# Learned estimates of DFT results for possibly hypothetical materials

Q: What does ML-DFT-HSE06 give for K2NHTc2O6 (space group C2/c)?
A: The electronic permittivity is 3.2.

Task: estimate the ML-DFT-r2SCAN result for NiPtRhTi (space group P4/mmm, No. 123).
Answer: energy of formation -0.7 eV per atom

Q: What does ML-DFT-r2SCAN give for As2CsGe10Os12 (space group P4/mmm, No. 123)?
A: The shear modulus is 57 GPa.

Task: estimate the ML-r²SCAN with hybrid band edges result for amorphous Nb2Si2O9 on Si3Ge (remark: a learned potential made the glass; this method failed a lab check).
Answer: electron barrier 0.8 eV

Task: estimate the ML-DFT-r2SCAN result for Ag4AlIn2 (space group Cm, No. 8).
Answer: bulk modulus 81 GPa

Q: What does ML-DFT-r2SCAN give for a dilute Sn impurity in ruthenium (space group P6_3/mmc, No. 194)?
A: The heat of solution from its element is 0.8 eV.

Q: What does ML-DFT-r2SCAN give for a film of crystalline Cu3Ta on a-HfSiO4, with 4.5 O/nm² at the interface (remark: a learned potential made the glass)?
A: The unrelaxed work of separation is 2.1 J/m².

Q: What does ML-DFT-HSE06 give for Cd3N2S6Si3 (space group R3, No. 146)?
A: The predicted band gap is 3.3 eV.